1L-WS<sub>2</sub> covered by a-Sc<sub>0.9</sub>Ta<sub>0.1</sub>O<sub>1.16</sub>N<sub>0.29</sub>
functional: ML-r²SCAN with hybrid band edges
remark: a learned potential made the glass; this method failed a lab check
electron injection barrier: 2.00 eV

Y4NbS4 (I4/m)
functional: ML-r2SCAN meta-GGA
rigidity modulus: 52 GPa

KC<sub>3</sub>ON<sub>4</sub>H (C2/c)
functional: ML-r²SCAN+U
conduction-band effective mass: 7.0 m₀

AgC<sub>12</sub>P<sub>2</sub>H<sub>8</sub>Cl (C2)
functional: ML-r²SCAN and r²SCAN+rVV10
high-frequency dielectric constant ε<sub>∞</sub>: 3.71

K2Bi(ClO4)5 (P-1)
functional: ML-r2SCAN meta-GGA
conduction-band effective mass: 11.1 m₀

NaC<sub>10</sub>AsF<sub>14</sub> (C2/m)
functional: ML-r2SCAN meta-GGA
formation energy from the elements: -1.18 eV per atom

KCaVO<sub>4</sub> (Pnma), point defect H<sub>i</sub>
functional: ML-HSE06 hybrid DFT
remark: further charges may be stable
donor level (+1/0) above E<sub>v</sub>: 3.53 eV

silver niobate/PbHf<sub>0.25</sub>Ti<sub>0.75</sub>O<sub>3</sub> heterojunction, coherently strained to (001)-oriented SrTiO<sub>3</sub>
functional: an ML model of a dielectric-dependent hybrid+SOC
remark: this method failed a lab check
valence band discontinuity ΔE<sub>v</sub> (positive if higher in AgNbO<sub>3</sub>): -0.19 eV

amorphous Fe–Mg–B (77 at.% Fe, 7 at.% Mg and 16 at.% B)
functional: ML-r2SCAN meta-GGA
remark: a learned potential made the glass
formation energy relative to the pure elements: 0.06 eV per atom

Fm-3m Au(111) on R-3m RbHoS2(11-20)
functional: ML-r²SCAN+rVV10 with HSE06 band edges
remark: this method failed a lab check; 4f levels left out
n-SBH: 1.34 eV

Mg<sub>3</sub>InN<sub>3</sub> (10-10) surface (P6<sub>3</sub>/mmc), from the bulk band edges
functional: ML-r2SCAN meta-GGA
ionization energy: 4.35 eV

Mg<sub>2</sub>Zn<sub>3</sub>SnO<sub>7</sub> (P1), temperature: 300
functional: ML-r2SCAN meta-GGA
directionally averaged lattice thermal conductivity κ<sub>l</sub> at 300 K for a monoisotopic composition (Peierls–Boltzmann equation, r2SCAN): 15.2 W/m-K

La<sub>5</sub>AlSn<sub>2</sub> (103) surface (I4/mcm)
functional: ML-r2SCAN meta-GGA
E<sub>surf</sub>: 0.89 J/m2

amorphous Sr95Zr5 oxynitride with 50% N
functional: ML-r²SCAN+rVV10
remark: a learned potential made the glass
formation energy relative to the pure elements: -1.76 eV per atom

HfP<sub>2</sub> (C2/m)
functional: ML-HSE06 hybrid DFT
predicted energy band gap: 0.00 eV

V7ReTc (P6/mmm)
functional: ML-r2SCAN meta-GGA
incompressibility: 235 GPa